Estimates, from a fitted model

For each compound: ML-estimated point of fusion [kelvin]; ML-estimated enthalpy of formation [eV per atom]; ML-estimated highest optical mode frequency [wavenumbers]; ML-estimated bulk modulus [GPa]; ML-estimated Debye temperature Θ_D [K]
Ca2ZnSi2S7: 1300, -1.42, 580, 50, 341
phosphorus trifluoride: 180, -2.43, 910, 5.1, 160
InSiAg8Pt5: 1300, -0.17, 280, 149, 224
CF3: 170, -1.71, 1400, 6.6, 206
MnSb3Br11: 470, -0.71, 230, 13.7, 124
Gd26Ru8Sn9: 1400, -0.63, 180, 61, 196
GeRh3: 1600, -0.36, 250, 240, 343
AgPd2Br5: 650, -0.48, 240, 24.2, 139